Properties predicted by machine learning for possibly hypothetical materials (not calculations):

[ML-r2SCAN+rVV10 with HSE06 band edges] sodium fluoride (110) covered by iridium (111): electron Schottky barrier = 4.27 eV